ML-r2SCAN meta-GGA gives the Pd-Sn-Pb compound Pd6Sn3Pb (space group P21/m, monoclinic) a ΔHf of -0.43 eV atom⁻¹.
ML-r2SCAN meta-GGA gives the (102) surface of CaRhIn (space group Pnma) a surface energy per unit area of 0.99 J/m².
ML-r2SCAN+rVV10 predicts that Rb2La2USe6 (rubidium lanthanum uranium selenide) (space group C2/m, monoclinic) has an estimated band gap Eg of 0.93 eV.
ML-PBE0 predicts that CdTiTa2Dy2CaO12 (space group P21/c, monoclinic) (remark: without LO-TO splitting) has a highest optical phonon frequency at Γ of 857 cm-1.
an ML model of a dielectric-dependent hybrid + SOC gives the PbTiO3/AgNbO3 heterojunction, strained to SrZr0.5Sn0.5O3 (001) (remark: this method failed a lab check) a hole barrier from PbTiO3 into AgNbO3 of 0.25 eV.
ML-r2SCAN+rVV10 with HSE06 band edges gives cubic LaSn3(110) on cubic La2O3(110) (remark: this method failed a lab check) a Schottky barrier Φn of 1.13 eV.
ML-r2SCAN meta-GGA gives LaAl5 (space group Cmcm) a compression modulus of 71 GPa.
ML-r2SCAN+rVV10 predicts that the Rh(110)/single-layer HfS2 junction has a rigid work of separation of 2.09 J/m².
ML-r2SCAN+rVV10 gives C2/c CaAl4O7(110) on Pm-3m BaSnO3(100) (remark: this method failed a lab check) a work of separation W_sep of 2.29 J/m².
ML-r2SCAN with HSE06 band edges predicts that the interface between YAg and β-Ga2O3(001) (remark: this method failed a lab check) has a Schottky barrier Φn of -0.09 eV.
ML-r2SCAN meta-GGA gives amorphous Mg53Al30Ta17 oxide (remark: a learned potential made the glass) an estimated electronic band gap taking tail states into account of 3.96 eV.
ML-r2SCAN+rVV10 predicts that C4H6InO5 (space group Pmn21) has a CBM effective mass of 3.6 m0.
ML-HSE06 hybrid DFT gives Rb3Ce3PaS9 (rubidium cerium protactinium sulfide) (space group C2/m, monoclinic) an estimated band gap Eg of 0.54 eV.
ML-r2SCAN+rVV10 on a learned potential's paths gives interstitial aluminum (Al_i) diffusion in Al3GaP4 (aluminum gallium phosphide) (space group P-43m, cubic) (ion charge: 3, path: the easiest) an activation barrier for hopping of 1.37 eV.
ML-r2SCAN meta-GGA predicts that a-SiO2/(Sn,Pb)Ox/a-HfO2 (Sn:Pb = 75:25 in the interlayer) (remark: a learned potential made the glass; this method failed a lab check; the HfO2 is largely crystalline) has a shift in threshold voltage of -0.276 V.
ML-r2SCAN with HSE06 band edges gives the interface between CoGa and Ge(001) (remark: this method failed a lab check) a Schottky barrier Φn of 0.57 eV.
an ML model of a learned potential predicts that glassy Si0.76Sc0.16La0.08O1.3N0.39 has a volumetric mass density of 3.03 g/cm^3.
ML-r2SCAN+rVV10 predicts that olivine-type SnMg2Se4 has a compression modulus of 47.3 GPa.
ML-r2SCAN+D4 predicts that a (001)-oriented surface of CuCrTiSe4 (copper chromium titanium selenide) (space group Imma, orthorhombic) has a surface energy per unit area of 0.60 J/m².
ML-r2SCAN with HSE06 band edges gives ScAl3 on Si(001), with segregated C (remark: this method failed a lab check) a Schottky barrier Φn of 0.22 eV.
ML-r2SCAN+rVV10 predicts that Cs2YRbCl6 (cesium yttrium rubidium chloride) (space group P4122, tetragonal) has a ΔHf of -2.52 eV atom⁻¹.
ML-RPBE gives a (103)-oriented surface of TmRh2S2 (thulium rhodium sulfide) (space group I4/mmm, tetragonal) a hydrogen adsorption energy calculated with the RPBE functional of -0.06 eV.
ML-r2SCAN meta-GGA gives MnInCrSe4 (space group Imma) a mh* of 0.95 m0.
ML-r2SCAN with hybrid band edges gives amorphous N0.8Pr0.2O2.3/GaN (remark: a learned potential made the glass; this method failed a lab check; 4f levels left out) an electron barrier from GaN into N0.8Pr0.2O2.3 of 2.50 eV.